## Sc4Fe3Co in #129
ML-r²SCAN results
plasma energy ħω_p: 3.76 eV

## HfMg10Cu2Pd2 in R-3m
ML-r²SCAN results
plasma energy ħω_p: 4.03 eV

## Li2V2CoNi14Sn5 in #38
ML-r²SCAN results
plasma energy ħω_p: 1.85 eV

## ZrHfAg in #129
ML-r²SCAN results
plasma energy ħω_p: 3.63 eV

## Fe4NbSb in #63
ML-r²SCAN results
plasma energy ħω_p: 2.73 eV

## BaSrAs in #11
ML-r2SCAN+rVV10 results
plasma energy ħω_p: 1.25 eV

## AuP2As4 in I-42m
ML-r²SCAN results
plasma energy ħω_p: 3.17 eV

## DyAl2Si3Mo5Ru in #99
ML-r²SCAN results
plasma energy ħω_p: 3.08 eV